According to ML-r2SCAN+U, BaCr$_2$O$_4$ [Cmcm] has a distance to the next valence band of its spin of 0.01 eV.
According to ML-r2SCAN+U, Fe3Po3O9(PoO3) [P21/c] has a distance to the next valence band of its spin of 0.00 eV.
According to ML-r2SCAN+rVV10, NpSb$_4$Au$_2$O$_7$ [R3m] has a distance to the next valence band of its spin of 0.02 eV.
At the ML-r²SCAN level, Mg2MoO5 [C2/m] shows a distance to the next valence band of its spin of 0.14 eV.
At the ML-r2SCAN+U level, Fe$_5$Ni$_3$Ag$_2$O$_{15}$ [P1] shows a distance to the next valence band of its spin of 0.09 eV.
According to ML-r2SCAN+U, NiGeO$_3$ [R3c] has a distance to the next valence band of its spin of 0.00 eV.
At the ML-r2SCAN+U level, RbCrO$_2$ [R$\bar{3}$m] shows a distance to the next valence band of its spin of 0.09 eV.
According to ML-r²SCAN, NiSb$_4$OsS$_8$ [R3m] has a distance to the next valence band of its spin of 0.04 eV.